ML-r²SCAN gives a single Ni ↔ Zn site swap in HfNi2Zn2 in I4/mmm, tetragonal (charge: 0) an energy to exchange two nearby atoms of 0.40 eV.
ML-r2SCAN+rVV10 gives a-Sr–Si–As (40 at.% Sr, 52 at.% Si and 8 at.% As) (remark: a learned potential made the glass) a density of 3.54 g/cm³.
ML-r2SCAN+rVV10 with HSE06 band edges gives Ga (010) on a Na2O (110) (antifluorite structure) substrate an electron barrier of 0.41 eV.
ML-r2SCAN+rVV10 gives bilayer IrNiTe4 (remark: this method failed a lab check) a work of separation of 0.747 J/m².
ML-PBEsol + SOC gives Y7Mg2Co2 in Imm2, orthorhombic a phonon-limited resistivity at 300 K of 180 μΩ cm.
ML-HSE06 + SOC predicts that the interface of ZnxCd1−xSe (x = 0.5) with InxAl1−xAs (x = 0.125) (substrate: GaAs(001)) (remark: this method failed a lab check) has a hole barrier from the first layer into the second of -0.41 eV.
ML-r²SCAN predicts that the (102) facet of Y2Mg3ScSi3Au3N12 in I-4, tetragonal has a surface energy of 1.56 J/m².
an ML model of a dielectric-dependent hybrid + SOC predicts that the interface of PbZrxGe1−xO3 (x = 0.25) with NaNbO3 (substrate: GdScO3(001)) (remark: this method failed a lab check) has an electron barrier from the first layer into the second of -0.58 eV.